Surrogate-model predictions for materials that may not exist (not simulated directly):

Ga₂Mo₃O₁₂ (Pbcn, orthorhombic), Mo-on-Ga antisite (Mo_{Ga}) by ML-HSE (remark: further charges may be stable) => trap level Et − Ev (+/0) 3.13 eV
Ag₃WBr₂F₆ (P2₁/c, monoclinic) by ML-r²SCAN => effective mass (holes) 2.92 m₀
PtSb₂F₈ (P1̄, triclinic) by ML-HSE => ε_inf 2.83
cubic CaTe(100)/hexagonal ZnO(101̄0) interface by ML-r2SCAN+rVV10 with HSE06 band edges => valence-band edge of CaTe above that of ZnO 1.97 eV
Ba₃(O₂)₄ (Pmma, orthorhombic) by ML-r²SCAN => electron effective mass 4.5 m₀
La₂O₂(CO₃) (Cmcm, orthorhombic), (110) face by ML-r2SCAN+rVV10 => ionisation energy 6.11 eV
Tb2S3 (Pnma), interstitial H, in the growth that favours it most by ML-r2SCAN with HSE06 band edges (remark: further charges may be stable) => E_form (EF at midgap) 0.67 eV
Rh contact to SiGe(100) by ML-r2SCAN with HSE06 band edges (remark: this method failed a lab check) => φBn 0.77 eV